Predictions of a model fitted to DFT (not first-principles results).

ML-r²SCAN predicts that Hf4InGaC2 [P-6m2] has a plasma energy of 4.1 eV. ML-r²SCAN+rVV10 predicts that (SiO2)0.447(ZnO)0.436(B2O3)0.117 glass (remark: a learned potential made the glass) has a ΔE_form of -2.4 eV per atom. ML-r²SCAN predicts that amorphous Si41Al31La28 oxide (remark: a learned potential made the glass) has an estimated band gap including tail states of 4.4 eV. ML-r²SCAN+rVV10 with HSE06 band edges gives I4/mmm Bi2O2Se(101) on P21 Te2O5(001), fit 2 a valence-band offset (Bi2O2Se minus Te2O5) of 2.6 eV.